Calculated results with some random noise added

approximate HSE06 predicts that a complex of La at a site normally held by Hf and one Sc atom in place of a host Hf atom at nearest-neighbour separation in polar orthorhombic HfO2 (Pca21) (remark: the host may rearrange around La_Hf–Sc_Hf(+1); the host may rearrange around La_Hf(+1)) has a reaction energy gain for La_Hf(+1) + Sc_Hf(0) → La_Hf–Sc_Hf(+1) of 0.75 eV.

approximate HSE06 predicts that the Mg_Zn-H_i complex in crystalline InGaZnO4, with Ga and Zn ordered in rows has a defect-pair binding energy for Mg_Zn(0) + H_i(+1) → Mg_Zn–H_i(+1) of 0.06 eV.

approximate HSE06 gives a complex of a titanium atom occupying a hafnium site and a silicon vacancy in hafnon (HfSiO4) (remark: Ti_Hf–v_Si(0) can rearrange into a lower defect; the host may rearrange around Ti_Hf–v_Si(0); Ti_Hf–v_Si can rearrange into a lower defect; v_Si(0) can rearrange into a lower defect; v_Si can rearrange into a lower defect) a neutral complex dissociation energy of 0.29 eV.

approximate r2SCAN gives Co(i), q = 0 in Al2O3 (C2/m) (θ-phase, unpaired electrons: 1) a diffusion barrier (along [0 1 0]) of 0.05 eV.

approximate r2SCAN gives diffusing S interstitials carrying total charge 0 in BN (zinc-blende) a migration energy (in all three dimensions) of 5.27 eV.

approximate r2SCAN gives Hf(i) in charge state +4 in rhombohedral LaAlO3 (remark: In r2SCAN a form with the displaced host atom further from the guest, or the host further rearranged, lies up to 0.5 eV below the lowest compact form) an energy barrier for diffusion (excluding formation) (in all three dimensions) of 3.48 eV.

approximate HSE06 predicts that migration of interstitial Ru in Y3Al5O12 (Ia-3d) (garnet, charge +4, unpaired electrons: 2) (remark: In r2SCAN a form with the displaced host atom further from the guest, or the host further rearranged, lies up to 0.2 eV below the lowest compact form) has a long-range migration barrier (in all three dimensions) of 2.01 eV.

approximate HSE06 gives Al occupying one C site directly beside a single B atom replacing C in diamond (C) a transition level above valence band (0/-1) of 2.38 eV.

approximate HSE06 gives the nearest-neighbour pair of Al occupying one Hf site and a single W atom replacing Hf in HfZrO4 (Pc) (an ordered alloy) a 0/-1 level relative to the VBM of 4.17 eV.

approximate HSE06 predicts that substitutional As on the Si sublattice next to a missing C atom in 4H-SiC has a +3/+2 thermodynamic level (from VBM) of 0.75 eV.

approximate HSE06 gives As at a site normally held by Ge and Al occupying one Ge site side by side in diamond-cubic Ge (Fd-3m) a neutral binding energy of 1.76 eV.

approximate r2SCAN gives interstitial Li, q = +1 in TiO2 (P42/mnm) (rutile) (remark: The lowest form's or the saddle's largest moves, in the smaller cell and then in HSE06, add up to over 0.8 Å, so HSE06's value is less sure) an energy barrier for diffusion (excluding formation) (along [0 0 1]) of 0.17 eV.

approximate HSE06 predicts that a Be_i interstitial beside a Mn atom occupying a Ga site in wurtzite GaN has a +2/+1 level, VBM-referenced of 1.24 eV.

approximate HSE06 gives a P atom occupying a Si site beside As in place of one Si atom in α-quartz SiO2 (remark: the host may rearrange around As_Si–P_Si(0)) a ε(+2/0) referenced to the valence band edge of 2.66 eV.

approximate HSE06 predicts that a complex of Sn substituting for Si and a vacancy on the Si sublattice at nearest-neighbour separation in silicon has a position of the -1/-2 level above the VBM of 0.63 eV.

approximate HSE06 gives F occupying one O site adjacent to a vacant Sc site in bixbyite Sc2O3 a binding energy (positive if they attract) (F_O(+1) + v_Sc(-3) → F_O–v_Sc(-2)) of 1.2 eV.

approximate HSE06 predicts that an Y_Zr substitution beside La replacing a Zr atom in zircon, ZrSiO4 (remark: a lower state of La_Zr–Y_Zr(+1) may be missing) has a binding energy when E_F lies at the valence band's top of 0.1 eV.

approximate HSE06 gives a vacant Ga site and substitutional Zr on the Ga site on neighbouring sites in monoclinic Ga2O3 (remark: the host may rearrange around Zr_Ga–v_Ga(+1); Zr_Ga–v_Ga can rearrange into a lower defect; v_Ga can rearrange into a lower defect) a binding energy associated with Zr_Ga(+1) + v_Ga(0) → Zr_Ga–v_Ga(+1) of 0.32 eV.

approximate HSE06 gives a nearest-neighbor pair of interstitial N and a Hf atom occupying an Al site in wurtzite AlN a reaction energy gain for Hf_Al(+1) + N_i(-3) → Hf_Al–N_i(-2) of 2.68 eV.

approximate HSE06 gives interstitial H next to an interstitial H atom in Si2N2O (Cmc21) a ε(+2/0) referenced to the valence band edge of 1.57 eV.

approximate HSE06 predicts that Al(i), q = +3 in GaAs (F-43m) (zinc-blende) has a rate-limiting migration barrier (in all three dimensions) of 1 eV.

approximate HSE06 gives vacancy-mediated As_P (V_P partner), q = +1 in zinc-blende GaP a rate-limiting migration barrier (in all three dimensions) of 2.91 eV.

approximate HSE06 gives C on O's site next to Ti on In's site in bixbyite In2O3 a binding energy with the Fermi level at the conduction band's bottom of 0.44 eV.

approximate HSE06 gives nitrogen substituting for selenium paired with a V_W vacancy in 2H-WSe2 a transition level above valence band (-1/-2) of 0.79 eV.

approximate HSE06 gives Al on Zr's site next to Sc on Zr's site in monoclinic ZrO2 an energy lowering upon pairing, Al_Zr(-1) + Sc_Zr(-1) → Al_Zr–Sc_Zr(-2) of -0.46 eV.

approximate r2SCAN gives Al_int carrying total charge +1 in orthorhombic YF3 a migration barrier (along [0 1 0]) of 0.76 eV.